Estimated by a model fitted to DFT

## 4H-SiC (space group P63mc), nearest-neighbor pair of a lanthanum atom occupying a carbon site and substitutional boron on the carbon sublattice
estimated HSE06 results
binding energy (positive if they attract) (B_C(0) + La_C(+3) → B_C–La_C(+3)): 1.33 eV